Output of a DFT surrogate for real and hypothetical materials (not calculations).

## Li3Mg2As2P4Pd4 (space group Pm, No. 6)
ML-r2SCAN meta-GGA results
predicted E_gap: 0.00 eV

## P63/mmc Sr(10-11) on F-43m BeSe(110)
ML-r2SCAN+rVV10 with HSE06 band edges results
remark: this method failed a lab check
Schottky barrier height for electrons: 0.88 eV